Estimates, from a fitted model

# ML-estimated a lattice parameter [ångströms]; ML-estimated melting point T_m [kelvin]
Ho26As8In9 (P4/mbm) 6.98 1900
LaVSb2 (P4/nmm) 4.483 1700
Cr$_{0.64}$V$_{2.36}$Ga (Pm-3n) 6.43 1600
Eu$_{3}$Pd$_{12}$Rh$_{4}$ (P6$_{3}$/mmc) 4.993 1800
Mg$_{2}$Pb$_{0.98}$Sn$_{0.02}$ (Fm-3m) 6.98 840
LaB$_{2}$Pd$_{2}$C (I4/mmm) 3.885 1900
ZnHN (P6/m) 7.75 970
Nb3GaS6 (P6322) 7.43 1600
BaMnSeF (P4/nmm) 4.248 1500
DyFSe (P4/nmm) 3.996 1800
Zr$_{1.9}$Nb$_{0.1}$AlC (P6$_{3}$/mmc) 3.346 2200
V$_{2}$P$_{0.7}$S$_{0.3}$C (P6$_{3}$/mmc) 3.151 2200
GaH$_{3}$O$_{2}$ (P4$_{1}$2$_{1}$2) 6.262 400
La$_{3}$Co$_{29}$Ni$_{4}$B$_{10}$ (P4/nmm) 9.46 1600
Na$_{2}$V$_{2}$NiO$_{7}$ (P-42$_{1}$m) 7.64 1200
YbSi$_{2}$Ni$_{0.12}$Rh$_{1.88}$ (I4/mmm) 4.107 1900